Estimated by a model fitted to DFT

{"compound": "film of Fm-3m Rh(100) on P42/mnm IrO2(100)", "method": "estimated r2SCAN+rVV10", "work of separation [J/m²]": 3.4}
{"compound": "film of P21/c MoO2(100) on Pm-3m ScPt3(111)", "method": "estimated r2SCAN+rVV10", "work of separation [J/m²]": 2.5}
{"compound": "film of P63/mmc Ta2GaC(0001) on Fd-3m ZrW2(111)", "method": "estimated r2SCAN+rVV10", "work of separation [J/m²]": 6.6}
{"compound": "film of P63/mmc Zn(0001) on P4/mcc NbTe4(111)", "method": "estimated r2SCAN+rVV10", "work of separation [J/m²]": 0.6}